Estimates from a network trained on simulations for materials that may not exist (not simulated directly):

Task: estimate the ML-r2SCAN result for amorphous SnBON (34.1 at.% Sn, 3.8 at.% B, 38.5 at.% O and 23.6 at.% N) (remark: a learned potential made the glass).
Answer: static k value 21.6

Q: What does ML-r2SCAN give for amorphous tantalum bismuth oxide (Bi/(Ta+Bi) = 0.23) (remark: a learned potential made the glass)?
A: The static k value is 21.9.